Estimates from a network trained on simulations

compound, space group, case, theory, remark, ionisation energy [eV]
CsCuAl2S4, "Ima2, #46", (010)-oriented surface, ML-r²SCAN, -, 3.6
AgYSe2, P-3m1, (10-12) surface, ML-r2SCAN+rVV10, -, 5.3
Rb2CrO4, C2/m, (001) surface, ML-r²SCAN, -, 6.2
DyClF2, "R-3m, #166", (0001)-oriented surface, ML-r2SCAN+rVV10, 4f levels left out, 8.8
BaPdSc2O6, "Cmcm, #63", (010)-oriented surface, ML-r²SCAN, -, 3.4
Cs2CaBr4, Pbam, (010) surface, ML-r²SCAN, -, 6.1
Na3Ga3Si8C11, "P3121, #152", (10-11)-oriented surface, ML-r²SCAN, -, 3.8
Ag2SnGeSe4, "Pmn21, #31", (010)-oriented surface, ML-r2SCAN+rVV10, -, 5.4
TaI4 (tantalum tetraiodide), "C2/m, #12", (101)-oriented surface, ML-r2SCAN+rVV10, -, 5.7
AuGaZrO4, "C2/m, #12", (11-2)-oriented surface, ML-r²SCAN, -, 5.5
CsLi4Y3ZrS9, "P21/m, #11", (201)-oriented surface, ML-r2SCAN+rVV10, -, 5.2
cubic magnesium hexafluorozirconate, -, (100)-oriented surface, ML-r²SCAN, -, 10.3
LiIn3AlAs3Se2, Imm2, (100) surface, ML-r²SCAN, -, 5.4
Au4SiP8, "I41/a, #88", (110)-oriented surface, ML-r²SCAN, -, 5.1
LiTl2In2Cu2AgS8, "P21/c, #14", (010)-oriented surface, ML-r²SCAN, -, 5.2
Ba9Sb2Te6, "P-3m1, #164", (10-10)-oriented surface, ML-r2SCAN+rVV10, -, 3.4